Machine-learning estimates, not calculations

Q: What does ML-HSE give for the F–Sr complex (Fᵢ–Sr_Ga) in GaP (gallium monophosphide)?
A: The binding energy Eb (neutral pair from neutral constituents, isolated defects minus complex) is 1.3 eV.

Task: estimate the estimated HSE result for the O–As complex (Oᵢ–As_In) in InP (indium monophosphide) (remark: shallow levels aren't counted).
Answer: (+/0) level relative to the valence band maximum 0.78 eV

Task: estimate the ML-HSE result for the F–Ag complex (F_O–Ag_Al) in sapphire (aluminum(III) oxide).
Answer: binding energy Eb (Ag_Al (q = +1) + F_O (q = +1) → (Ag_Al-F_O) (q = +2), isolated defects minus complex) 0.2 eV

Q: What does ML-HSE give for Ga on Si's site next to interstitial Cl in diamond cubic Si (Fd-3m)?
A: The binding energy Eb (Ga_Si (q = -1) + Clᵢ (q = +1) → (Ga_Si-Clᵢ) (q = 0), isolated defects minus complex) is 0.76 eV.

Task: estimate the estimated HSE result for the Ba–B complex (Ba_Hf–B_Hf) in monoclinic hafnium(IV) oxide (remark: shallow levels aren't counted).
Answer: (−/3−) level relative to the valence band maximum 2.29 eV

Task: estimate the ML-HSE result for the Re–Al complex (Re_Si–Al_Si) in 3C-carborundum.
Answer: binding energy Eb (Fermi level at the valence band maximum, isolated defects minus complex) 1.01 eV

Q: What does ML-estimated HSE give for the S–Ca complex (S_O–Ca_Sc) in cubic scandium sesquioxide (remark: shallow levels aren't counted)?
A: The (3+/+) level relative to the valence band maximum is 1.66 eV.

Q: What does surrogate r²SCAN give for Gaᵢ migration in ZnTe (zinc telluride) (1- charge state)?
A: The migration barrier is 0.88 eV.